At the ML-r2SCAN with HSE06 band edges level, the interface between HfW$_{2}$ and H-terminated diamond (001) (remark: this method failed a lab check) shows an electron barrier of 4.46 eV.
According to ML-r2SCAN+rVV10 with HSE06 band edges, a Rh (001) coating on rock salt-type MgO (110) has an electron barrier of 3.37 eV.
According to ML-r2SCAN meta-GGA, Zr$_{2}$InIr$_{2}$PdPtRh [R3m, No. 160] has a shear modulus of 53 GPa.
According to ML-r2SCAN and r2SCAN+rVV10, Y$_{4}$Ge$_{3}$S$_{12}$ [R3c, No. 161] has a static dielectric constant of 15.1.
At the ML-r2SCAN meta-GGA level, an isolated Ta solute atom in Mn [P6$_{3}$/mmc, No. 194] shows a heat of solution from its element of 0.02 eV.
At the ML-r2SCAN meta-GGA level, Ta$_{2}$MnHg$_{8}$Se$_{10}$S$_{2}$ [C2/m, No. 12] shows a plasma frequency of 1.06 eV.
At the ML-r2SCAN with HSE06 band edges level, the interface between ZrRu and α-Ga$_{2}$O$_{3}$ (11$\bar{2}$0) (remark: this method failed a lab check) shows an electron barrier of 0.37 eV.
At the ML-r2SCAN+U level, CoW(PO$_{4}$)$_{2}$ [P2$_{1}$/m, No. 11] shows an electron effective mass of 7.4 electron masses.